Output of a DFT surrogate (not first-principles results).

ML-HSE06 run on tungsten(VI) oxide in P4/ncc, #130, nitrogen dopant on an oxygen site (N_O) (remark: further charges may be stable) finished: (-1/0) defect level above the top of the valence band = 1.41 eV
ML-HSE06 run on CdZnGe2N4 in I-4, Sb on Ge's site (remark: further charges may be stable) finished: (-1/0) defect level above the top of the valence band = 2.67 eV